Rough figures, taken from calculations and perturbed at random.

Result for a bilayer with WTeSe on top of PtSTe (remark: this method failed a lab check: barrier for holes), approximate r2SCAN+rVV10 with HSE06 band edges level, valence band offset of the bottom layer with respect to the top layer: about 0.23 eV.
The approximate hybrid DFT (HSE06) result for the association energy for EF at midgap (positive if bound) of the Mg–W complex (Mg_Hf–W_Hf) in monoclinic HfO2 is 1.20 eV.
Within approximate DFT (r2SCAN), the work of separation W_sep without relaxation for crystalline W3Ti on amorphous HfO2 with 7 O/nm² between them (remark: a learned potential made the glass) comes to 2.8 J/m².
For the electron barrier height for Mo2B on InAlP2(001) (remark: this method failed its lab check), the approximate r2SCAN with HSE06 band edges value is 0.88 eV.
With the approximate r2SCAN+rVV10 functional, the W_sep for a hexagonal AlN(10-10)/orthorhombic SrCaSi(100) junction works out to 2.00 J/m².
Estimated conduction band offset of the film with respect to the substrate for orthorhombic AlInN2(100) [wurtzite (11-20)] deposited on orthorhombic P(010) (approximate r2SCAN+rVV10 with HSE06 band edges): about 0.86 eV.
Turning to PbI2 on Sb2Te3, the approximate r2SCAN+rVV10 with HSE06 band edges conduction band offset of the top layer with respect to the bottom layer amounts to about 0.35 eV.
Within the approximate r2SCAN+rVV10 with HSE06 band edges approximation, the valence band offset of the bottom layer with respect to the top layer for a bilayer with YOI on top of Mo0.25W0.75Se2 (remark: this method failed a lab check: barrier for holes) takes the value 1.48 eV.
For a system consisting of the Al–H complex (Al_La–H_i) in hexagonal La2O3 (P-3m1), the approximate hybrid DFT (HSE06) association energy for neutral defects (positive if bound) is 0.7 eV.
For the maximum E_saddle among steps that move the dopant for Au-vacancy-assisted migration of Au-site Ru in Au (Fm-3m, fcc), the approximate DFT (r2SCAN) value is 0.75 eV.
